Task: estimate the ML-r2SCAN on a learned potential's paths result for migration of the oxygen vacancy in Ba2OS in I-42d (ion charge: -2, path: the easiest).
Answer: migration energy barrier 1.01 eV

Task: estimate the ML-r2SCAN on a learned potential's paths result for migration of the manganese vacancy in Mn4Ga in I4/m (path: the easiest).
Answer: migration energy barrier 0.66 eV

Q: What does ML-r2SCAN on a learned potential's paths give for migration of the silicon vacancy in ordered HfGe0.125Si0.875 in P-1 (path: the easiest)?
A: The migration energy barrier is 1.20 eV.

Q: What does ML-r2SCAN on a learned potential's paths give for Ge migration by the vacancy mechanism in Nb5Ge6 in Cmmm (path: the easiest)?
A: The migration energy barrier is 0.51 eV.

Q: What does ML-r2SCAN on a learned potential's paths give for migration of the yttrium vacancy in Y2S3 in R-3c (ion charge: 3, path: the easiest)?
A: The migration energy barrier is 1.50 eV.

Task: estimate the ML-r2SCAN on a learned potential's paths result for migration of the oxygen vacancy in Nb6Si2O11 in R-3m (ion charge: -2, path: the easiest).
Answer: migration energy barrier 1.71 eV

Q: What does ML-HSE06 on a learned potential's paths give for F_i diffusion in ordered Ba0.4Sr0.6NiF4 in Pca2_1 (ion charge: -1, path: the easiest)?
A: The migration energy barrier is 0.32 eV.

Task: estimate the ML-r2SCAN on a learned potential's paths result for migration of the beryllium vacancy in CuBeP in P4/nmm (ion charge: 2, path: the easiest).
Answer: migration energy barrier 0.91 eV

Task: estimate the ML-HSE06 on a learned potential's paths result for migration of the tin vacancy in CdIn2SnP4 in I-42m (ion charge: 3, path: the easiest).
Answer: migration energy barrier 1.83 eV

Q: What does ML-r2SCAN on a learned potential's paths give for migration of the nitrogen vacancy in LaN in Fm-3m (path: the easiest)?
A: The migration energy barrier is 1.51 eV.

Q: What does ML-r2SCAN on a learned potential's paths give for Bi_i diffusion in LaSc3Bi4O12 in P2_13 (ion charge: 1, path: the easiest)?
A: The migration energy barrier is 0.59 eV.

Task: estimate the ML-HSE06 on a learned potential's paths result for S_i diffusion in C16H13BrOS in Cc (ion charge: 2, path: the easiest).
Answer: migration energy barrier 0.64 eV

Q: What does ML-HSE06 on a learned potential's paths give for Se_i diffusion in LiGaSe2 in Pna2_1 (path: the easiest)?
A: The migration energy barrier is 0.35 eV.

Task: estimate the ML-r2SCAN on a learned potential's paths result for Li migration by the vacancy mechanism in Li2AlHO2 in P-3m1 (charge: 3, path: the easiest).
Answer: migration energy barrier 0.56 eV

Task: estimate the ML-HSE06 on a learned potential's paths result for Mo_i diffusion in HfMo2O8 in R-3 (ion charge: 2, path: the easiest).
Answer: migration energy barrier 1.46 eV

Q: What does ML-r2SCAN on a learned potential's paths give for Ru_i diffusion in ZrRu5Si in P4/mmm (path: the easiest)?
A: The migration energy barrier is 0.65 eV.

Task: estimate the ML-HSE06 on a learned potential's paths result for migration of the sulfur vacancy in Tb2MgB4S10 in P-1 (ion charge: -2, path: the easiest).
Answer: migration energy barrier 1.50 eV

Q: What does ML-HSE06 on a learned potential's paths give for migration of the strontium vacancy in Sr5(BO3)3F in Cm (ion charge: 2, path: the easiest)?
A: The migration energy barrier is 0.94 eV.

Q: What does ML-r2SCAN on a learned potential's paths give for Rh_i diffusion in La8Ru2Rh3 in C2/m (path: the easiest)?
A: The migration energy barrier is 0.72 eV.

Q: What does ML-r2SCAN+rVV10 on a learned potential's paths give for Cd_i diffusion in AmScCdGa2SnSb5 in Pmm2 (ion charge: 2, path: the easiest)?
A: The migration energy barrier is 0.33 eV.

Q: What does ML-HSE06 on a learned potential's paths give for migration of the indium vacancy in In2S3 in Ia-3 (ion charge: 3, path: the easiest)?
A: The migration energy barrier is 1.07 eV.

Task: estimate the ML-r2SCAN on a learned potential's paths result for O migration by the vacancy mechanism in BaYInO4 in Cmc21 (charge: 1, path: the easiest).
Answer: migration energy barrier 0.55 eV

Q: What does ML-r2SCAN on a learned potential's paths give for Rh migration by the vacancy mechanism in ZrCoRh2B in P4/mmm (path: the easiest)?
A: The migration energy barrier is 2.57 eV.

Q: What does ML-r2SCAN+rVV10 on a learned potential's paths give for Sc migration by the vacancy mechanism in ScY3Se6 in P21/m (charge: 3, path: the easiest)?
A: The migration energy barrier is 1.24 eV.